Estimated by a model fitted to DFT

{"formula": "alpha-alumina", "case": "Cl–Ta defect pair (Cl_{O}–Ta_{Al})", "xc": "estimated HSE06", "binding energy (positive if they attract) (Cl_O(-1) + Ta_Al(-2) → Cl_O–Ta_Al(-3)) [eV]": 2.01}
{"formula": "monoclinic HfO2", "sg": "P21/c", "case": "W on Hf's site next to interstitial Be", "xc": "ML-estimated HSE06", "binding energy (positive if they attract) (Fermi level at the conduction band's bottom) [eV]": 0.74}